Machine-learning estimates, not calculations

## ceria (CeO2), Li-Li pair (Li_i–Li_i)
surrogate hybrid DFT (HSE06) results
binding energy (energy released on pairing) for Li_i[+1] + Li_i[+1] ⇌ (Li_i-Li_i)[+2]: 0.11 eV

## ordered zinc-blende SiGe, I diffusing interstitially, q = +1
estimated DFT (r2SCAN) results
migration barrier: 1.75 eV

## rhombohedral LaAlO3 in R-3c, Ti on La's site next to interstitial K
ML-predicted hybrid DFT (HSE06) results
binding energy (energy released on pairing) for Ti_La[+1] + K_i[+1] ⇌ (Ti_La-K_i)[+2]: 0.34 eV

## 2H-WS2 in P63/mmc, Al-Si pair (Al_W–Si_W)
surrogate hybrid DFT (HSE06) results
binding energy (energy released on pairing) for Al_W[-2] + Si_W[-1] ⇌ (Al_W-Si_W)[-3]: -0.31 eV

## m-HfO2, Ca-Mn pair (Ca_Hf–Mn_i)
surrogate hybrid DFT (HSE06) results
binding energy (energy released on pairing) for Ca_Hf[-2] + Mn_i[+4] ⇌ (Ca_Hf-Mn_i)[+2]: 2.6 eV

## orthorhombic YF3, Br diffusing interstitially, q = -1
surrogate hybrid DFT (HSE06) results
migration barrier: 0.73 eV

## rutile TiO2 in P42/mnm, Y-Cr pair (Y_Ti–Cr_i)
ML-hybrid DFT (HSE06) results
remark: shallow levels aren't counted
(+2/+1) defect level above the top of the valence band: 1.69 eV

## low quartz (SiO2), B-Na pair (B_Si–Na_Si)
ML-estimated hybrid DFT (HSE06) results
remark: shallow levels aren't counted
(-3/-4) defect level above the top of the valence band: 5.38 eV